Estimated by a model fitted to DFT

a film of Th (100) on CaMnO3 (010) was studied in surrogate r²SCAN+rVV10 (remark: this method failed a lab check: work of separation), where its W_sep equals 4.29 J/m^2. a film of PbClF (001) on NaTmS2 (10-14) was studied in surrogate r²SCAN+rVV10, where its W_sep equals 0.65 J/m^2. a film of Cu2ZnSnSe4 (100) on CaWO4 (001) was studied in surrogate r²SCAN+rVV10, where its W_sep equals 0.33 J/m^2. Pm-3m CsAu(100) on Pnma GeS(100) was studied in surrogate r²SCAN+rVV10, where its W_sep equals 0.44 J/m^2. Within surrogate r²SCAN+rVV10, a film of Gd2BiO2 (001) on ZrNi3 (10-11) is found to have a W_sep of 3.09 J/m^2. Within surrogate r²SCAN+rVV10, a film of Co2FeAl (110) on Ta2C (01-11) is found to have a W_sep of 3.91 J/m^2. Within surrogate r²SCAN+rVV10, P-3m1 Ba5Nb4O15(0001) on C2/c Nb2O5(100) is found to have a W_sep of 0.65 J/m^2. Within surrogate r²SCAN+rVV10, a film of TaRu (101) on MoSi2 (001) is found to have a W_sep of 4.36 J/m^2. Within surrogate r²SCAN+rVV10, a film of Pt (111) on CuAl2-structured Ta2B (101) (remark: this method has passed no lab check, and failed one on pairs that react) is found to have a W_sep of 5.4 J/m^2. a film of Ti2O (0001) on ferroelectric orthorhombic HfO2 (210) was studied in surrogate r²SCAN+rVV10 (remark: this method failed a lab check: work of separation), where its W_sep equals 2.63 J/m^2. a film of Al (001) on ZrO2 (111) (baddeleyite type) was studied in surrogate r²SCAN+rVV10 (remark: this method failed a lab check: a work of adhesion's change between two substrates), where its W_sep equals 1.07 J/m^2. a film of PdCoO2 (01-12) on ZrCoBi (110) was studied in surrogate r²SCAN+rVV10 (remark: this method failed a lab check: work of separation), where its W_sep equals 2.8 J/m^2. a film of HoTe (100) on BaMg2As2 (10-11) was studied in surrogate r²SCAN+rVV10 (remark: this method failed a lab check: work of separation), where its W_sep equals 0.74 J/m^2. Pm-3m ScAl3(110) on Pn-3m Cu2O(110) was studied in surrogate r²SCAN+rVV10 (remark: this method failed a lab check: work of separation), where its W_sep equals 2.91 J/m^2. a film of NbRu (101) on RuO2 (100) was studied in surrogate r²SCAN+rVV10, where its W_sep equals 4.74 J/m^2. Within surrogate r²SCAN+rVV10, a film of FePt (101) on SrCaSn (100) (remark: this method failed a lab check: work of separation) is found to have a W_sep of 1.33 J/m^2.